Estimated by a model fitted to DFT

compound & theory & ideal work of separation [J/m²] \\
\hline
BaBr$_{2}$(100) (Pnma)/Mg$_{2}$V$_{2}$O$_{7}$(010) (P$\bar{1}$) junction & ML-estimated r2SCAN+rVV10 & 0.7 \\